## Ni8Se [Pma2]
ML-DFT (r2SCAN) results
bulk modulus B: 180 GPa

## Ca3Ti6Ga3SiAs5 [Cmcm]
ML-DFT (PBEsol) results
bulk modulus B: 88 GPa

## InPtO3 [P2/m]
ML-DFT (r2SCAN) results
bulk modulus B: 186 GPa

## monoclinic NiMgAgF6 [No. 15]
ML-r2SCAN+U results
bulk modulus B: 77 GPa